Surrogate-model predictions

alpha-Al2O3 (R-3c), F on O's site next to Sn on Al's site
functional: ML-estimated DFT-HSE06
remark: shallow levels aren't counted
transition level ε(0/−2) measured from the VBM: 7.22 eV

α-quartz SiO2 (P3221), B on Si's site next to Sb on Si's site
functional: surrogate DFT-HSE06
remark: shallow levels aren't counted
transition level ε(0/−2) measured from the VBM: 5.64 eV

m-hafnium dioxide, Ni–Y complex (Ni_i–Y_Hf)
functional: estimated DFT-HSE06
remark: shallow levels aren't counted
transition level ε(−1/−2) measured from the VBM: 5.51 eV

4H-carborundum (No. 186), Sc–Lu complex (Sc_Si–Lu_Si)
functional: estimated DFT-HSE06
remark: shallow levels aren't counted
transition level ε(−1/−2) measured from the VBM: 1.26 eV